Surrogate-model predictions

1. Pm-3m ScAl3(111) on Fm-3m Al(100): ML-estimated r2SCAN+rVV10 separation work 2.01 J/m^2
2. Mo3Ge(111) covered by V3Sb(111): ML-estimated r2SCAN+rVV10 separation work 5.63 J/m^2